# Neural-network predictions for real and hypothetical materials (not simulated directly)

| Formula | Method | ΦBn [eV] |
|---|---|---|
| Cd(0001) on CaWO4(112) (scheelite structure) | ML-r2SCAN+rVV10 with HSE06 band edges | 1.04 |
| Ag (001)–lithium niobate-type LiTaO3 (11−20) interface | ML-r2SCAN+rVV10 with HSE06 band edges | 1.14 |
| Ir (001)–In2O3 (11−20) (corundum type) interface | ML-r2SCAN+rVV10 with HSE06 band edges | -0.24 |
| Au(111) on B2O3(01−11) (trigonal boria structure) | ML-r2SCAN+rVV10 with HSE06 band edges | 3.85 |
| TiAl (101)–delafossite-type CuAlO2 (01−12) interface | ML-r2SCAN+rVV10 with HSE06 band edges | 1.68 |
| Pd(111) on Hf-ended SrHfO3(101) (orthorhombic perovskite structure) | ML-r2SCAN+rVV10 with HSE06 band edges | 3.32 |
| Na (110)–matlockite-type LaOCl (001) interface | ML-r2SCAN+rVV10 with HSE06 band edges | 0.50 |
| AgMg (110)–M′-fergusonite-type YTaO4 (−111) interface | ML-r2SCAN+rVV10 with HSE06 band edges | 1.13 |
| Ga (010)–TiO2-terminated cubic perovskite-type BaTiO3 (001) interface | ML-r2SCAN+rVV10 with HSE06 band edges | -0.02 |
| Nb(110) on MgO(110) (rock salt structure) | ML-r2SCAN+rVV10 with HSE06 band edges | 2.41 |
| Re(0001) on NaCl(001) (rock salt structure) | ML-r2SCAN+rVV10 with HSE06 band edges | 2.85 |
| Sc (0001)–orthorhombic perovskite-type YAlO3 (001) interface | ML-r2SCAN+rVV10 with HSE06 band edges | 2.45 |
| CuPd (110)–rock salt-type KCl (001) interface | ML-r2SCAN+rVV10 with HSE06 band edges | 2.90 |
| Cr (110)–lithium niobate-type LiNbO3 (11−20) interface | ML-r2SCAN+rVV10 with HSE06 band edges | 0.71 |
| Rh (111)–X2 oxyorthosilicate-type Y2SiO5 (−111) interface | ML-r2SCAN+rVV10 with HSE06 band edges | 3.38 |
| Tl (0001)–lithium niobate-type LiTaO3 (11−20) interface | ML-r2SCAN+rVV10 with HSE06 band edges | 0.88 |